Estimates for ideal, clean interfaces

Pm-3m TiIr3(100) on F-43m YPtSb(110); ML-predicted r²SCAN+rVV10 (remark: this method failed a lab check: work of separation); work of separation: 3.42 J/m^2
Fd-3m LaRh2(111) deposited on R3m MoS2(0001); ML-predicted r²SCAN+rVV10 (remark: this method failed a lab check: work of separation); work of separation: 1.5 J/m^2
P4/mmm MnPd(110) deposited on P-3m1 CaMg2As2(10-11); ML-predicted r²SCAN+rVV10 (remark: this method failed a lab check: work of separation); work of separation: 1.43 J/m^2
P-6m2 WC(10-11) deposited on Pnma SrNbO3(100); ML-predicted r²SCAN+rVV10; work of separation: 2.63 J/m^2
Pnma Na2S5(001) deposited on P-43m Cu3TaS4(100); ML-predicted r²SCAN+rVV10; work of separation: 0.58 J/m^2
Fm-3m LuS(100) deposited on P6/mmm LaCu2(10-11); ML-predicted r²SCAN+rVV10; work of separation: 1.35 J/m^2
Im-3 CoSb3(110) deposited on F-43m YNiBi(110); ML-predicted r²SCAN+rVV10; work of separation: 1.92 J/m^2
Au(001) on B-ended MgB2(0001) (aluminium diboride structure); ML-predicted r²SCAN+rVV10 (remark: this method has passed no lab check, and failed one on pairs that react); work of separation: 2.88 J/m^2